These calculated values have been blurred a little, so none is exact.

For the tantalum–scandium complex (Ta_Hf–Sc_Hf) in monoclinic hafnium(IV) oxide (P21/c), the approximate HSE06 transition level above valence band (+1/0) is 0.9 eV.
For interstitial antimony diffusion in cadmium(II) telluride (q=+3), approximate HSE06 gives the migration barrier (in all three dimensions) as about 0.1 eV.
The approximate r2SCAN with HSE06 band edges number for the electron barrier of the Zr5Ge3/AlP(001) metal-semiconductor junction (remark: this method failed its lab check) is 0.52 eV.
Going by approximate r2SCAN+rVV10 with HSE06 band edges, the conduction offset (film less substrate) for the Pnma SrHfO3(010)/P4/nmm PbBrF(001) heterojunction should be about 3.93 eV.
We report the approximate r2SCAN segregation energy (from the interior of In0.5Ga0.5As) for Sn in place of Ga or In at the interface of In0.5Ga0.5As on InP(001) (0.72×10¹⁴ per cm²) as 0.06 eV.
The transition level above valence band (+1/0) for Mg on Ga's site next to Si on Ga's site in β-Ga2O3 (C2/m), according to approximate HSE06, is about 0.62 eV.
For a system consisting of the arsenic–aluminum complex (As_Si–Al_Si) in α-quartz silicon(IV) oxide (P3221), the approximate HSE06 transition level above valence band (0/-2) is about 5.6 eV.
